Machine-learning estimates, not calculations

Within ML-estimated HSE06, yttrium substituting for boron beside nickel replacing a boron atom in bulk hexagonal BN is found to have a Fermi-level-dependent binding energy at the valence band's top of 0.83 eV.
A nearest-neighbor pair of substitutional Nb on the Si sublattice and As substituting for Si in 3C-SiC was studied in ML-predicted HSE06, where its binding energy of the 0 complex equals 0.16 eV.
Within ML-estimated HSE06, Cd on Ga's site next to interstitial Co in zinc-blende GaP is found to have a binding energy when E_F lies at the conduction band's bottom of 0.18 eV.
N on O's site next to interstitial vanadium (V, which isn't a vacancy) in α-quartz SiO2 (space group P3221) was studied in estimated DFT-HSE06, where its E_bind (energy cost of separating the pair) for neutral defects equals 3.9 eV.